{"formula": "GaSe monolayer/Ru(11-20)", "xc": "ML-r2SCAN+rVV10", "energy per unit area to separate the interface into unrelaxed slabs [J/m2]": 1.56}